A machine-learned model estimated all of the following values to approximate the stated functional; they are not calculations or measurements. Some random noise has been added.

What does surrogate HSE06 give for the Eb (positive if bound) for neutral defects of N on the O site neighboring the Pt interstitial in ZrSiO4 (I41/amd)? about 5.11 eV.
We report the surrogate HSE06 complex binding energy (neutral defects, positive = bound) for substitutional O on the Te site next to an interstitial Cr atom in Te1 Zn1 as 1.6 eV.
At the surrogate HSE06 level, the neutral complex binding energy for substitutional bismuth on the Mo site as a nearest neighbour of the sulfur-on-Se substitution in single-layer MoSe2 is about 0.4 eV.
The value we adopt for the surrogate HSE06 binding energy (positive if they attract) (between neutral defects) of Zr on Zn's site next to interstitial H in zinc-blende ZnSe (F-43m) is 2.2 eV.
In this work, the E$_{bind}$ (isolated defects minus complex) for neutral defects for the complex formed by Br replacing Te and Co at an interstitial site in cubic cadmium(II) telluride at the surrogate HSE06 level is about 0.3 eV.
With surrogate HSE06, the binding energy (positive if they attract) (between neutral defects) for H on O's site next to interstitial Hf in HfZrO4 (Pc, an ordered alloy) is 1.07 eV.
The surrogate HSE06 value of the binding energy (positive if they attract) (between neutral defects) for the complex formed by the tungsten interstitial and carbon incorporated on the oxygen sublattice in cuprite (cuprous oxide) is about 3.03 eV.
Result for N on P's site next to interstitial Ni in zinc-blende InP (F-43m), surrogate HSE06 level, pair binding energy for neutral pair from neutral constituents (positive means attraction): 0.33 eV.
With the surrogate HSE06 functional, the defect-pair binding energy for a defect pair in single-layer MoS2 with one scandium atom adsorbed on the sheet next to an added sodium atom on top of the layer (remark: all defects neutral) works out to 1.2 eV.
The short answer is that the surrogate HSE06 Eb (neutral pair from neutral constituents, isolated defects minus complex) for a vacant Ti site adjacent to a Sr-for-Ti substitution (Vac(Ti)–Sr(Ti)) in rutile (TiO2) is 2.1 eV.
Note on the Va_{Zr}–Pd_{Zr} center in monoclinic ordered Hf0.5Zr0.5O2 (Pc, ordered alloy phase): binding energy of the complex (> 0 is attractive) for neutral pair from neutral constituents with surrogate HSE06 is 0.59 eV.
Turning to Ge_Sn-Au_i in tetragonal tin monoxide, the surrogate HSE06 binding energy of the complex (positive = bound) for neutral pair from neutral constituents amounts to 0.24 eV.
With exchange and correlation described by surrogate HSE06, the binding energy (separated minus paired, all defects neutral) for the rhenium-on-Te substitution directly beside one titanium atom adsorbed on the sheet in single-layer MoTe2 is 2.73 eV.
In the case of interstitial Ru next to interstitial S in wurtzite BeO (P63mc), the binding energy (positive if they attract) (between neutral defects) from surrogate HSE06 is 4.25 eV.
With exchange and correlation described by surrogate HSE06, the pair binding energy (neutral pair from neutral constituents, positive means attraction) for a complex of a Re-for-Mo substitution and a Mo-site vacancy in 2H-MoS2 (P63/mmc) is 0.72 eV.
The table lists the surrogate HSE06 pair binding energy (energy released on pairing) for neutral pair from neutral constituents for the Mn<sub>i</sub>–Cr<sub>i</sub> center in tetragonal strontium titanate as about 2.7 eV.
